Approximate values: calculated results with some random noise added.

The table lists the approximate HSE06 + SOC valence band offset Ev(In0.375Ga0.625P) − Ev(AlAs) for the InxGa1−xP (x = 0.375)/AlAs interface, pseudomorphic on AlAs(001) as about 0.11 eV.
Modelling β-Al1.5In0.5O3/β-AlIn0.25Ga0.75O3 on β-AlIn0.25Ga0.75O3(−201) (remark: this method failed a lab check: barrier for holes) with approximate dielectric-dependent hybrid + SOC, one finds that the valence band offset Ev(β-Al1.5In0.5O3) − Ev(β-AlIn0.25Ga0.75O3) is about 0.01 eV.
What does approximate HSE06 + SOC give for the valence band offset Ev(AlSb) − Ev(Hg0.0625Mg0.9375Se0.8125Te0.1875) of the AlSb/Hg0.0625Mg0.9375Se0.8125Te0.1875 interface, pseudomorphic on InAs(110)? 2.03 eV.
The value we adopt for the approximate HSE06 + SOC valence band offset Ev(In0.5625Al0.4375As0.0625P0.9375) − Ev(In0.75Ga0.25P) of In0.5625Al0.4375As0.0625P0.9375/In0.75Ga0.25P on GaAs(001) is -0.28 eV.
Turning to the InxGa1−xP (x = 0.5625)/InP interface, pseudomorphic on InP(001), the approximate HSE06 + SOC valence band offset Ev(In0.5625Ga0.4375P) − Ev(InP) amounts to about 0.0 eV.
System: the GaP1−xSbx (x = 0.25)/In0.125Al0.8125Ga0.0625As0.625P0.25Sb0.125 interface, pseudomorphic on GaAs(001); functional: approximate HSE06 + SOC; valence band offset Ev(GaP0.75Sb0.25) − Ev(In0.125Al0.8125Ga0.0625As0.625P0.25Sb0.125): about 0.37 eV.
We report the approximate HSE06 + SOC valence band offset Ev(In0.0625Ga0.9375As0.1875P0.8125) − Ev(GaP) for In0.0625Ga0.9375As0.1875P0.8125/GaP on GaP(001) as 0.3 eV.
With the approximate dielectric-dependent hybrid + SOC functional, the valence band offset Ev(KTaO3) − Ev(K0.5Na0.5Ta0.75Nb0.25O3) for KTaO3/K0.5Na0.5Ta0.75Nb0.25O3 on SrTiO3(001) works out to -0.38 eV.
Evaluating the valence band offset Ev(AlAs0.75Sb0.25) − Ev(In0.625Ga0.375As) for the AlAs1−xSbx (x = 0.25)/InxGa1−xAs (x = 0.625) interface, pseudomorphic on In0.625Ga0.375As(001) with approximate HSE06 + SOC gives -0.3 eV.
The table lists the approximate HSE06 + SOC valence band offset Ev(Ge) − Ev(AlAs0.6875P0.3125) for the Ge/AlAs1−xPx (x = 0.3125) interface, pseudomorphic on Ge(110) as 1.4 eV.
Checked the approximate HSE06 + SOC valence band offset Ev(In0.25Al0.75As0.6875P0.3125) − Ev(Al0.9375Ga0.0625As0.8125P0.1875) for In0.25Al0.75As0.6875P0.3125/Al0.9375Ga0.0625As0.8125P0.1875 on GaAs(001) and got 0.25 eV.
In this work, the valence band offset Ev(LaSc0.75Lu0.25O3) − Ev(SrZrO3) for the LaScxLu1−xO3 (x = 0.75)/SrZrO3 interface, pseudomorphic on SrZrO3(001) at the approximate dielectric-dependent hybrid + SOC level is 0.66 eV.
This section concerns the β-AlxIn1−xGaO3 (x = 0.5)/β-(AlxGa1−x)2O3 (x = 0.375) interface, pseudomorphic on β-Ga2O3(001) (remark: this method failed a lab check: barrier for holes), whose valence band offset Ev(β-Al0.5In0.5GaO3) − Ev(β-Al0.75Ga1.25O3) in approximate dielectric-dependent hybrid + SOC is 0.39 eV.
We report the approximate HSE06 + SOC valence band offset Ev(Al0.6875Ga0.3125P) − Ev(Al0.875Ga0.125P) for Al0.6875Ga0.3125P/Al0.875Ga0.125P on Al0.75Ga0.25P(001) as about -0.1 eV.
This section concerns the ZnS1−xTex (x = 0.4375)/Hg0.5625Zn0.4375S0.8125Se0.1875 interface, pseudomorphic on GaAs(001), whose valence band offset Ev(ZnS0.5625Te0.4375) − Ev(Hg0.5625Zn0.4375S0.8125Se0.1875) in approximate HSE06 + SOC is about 0.52 eV.
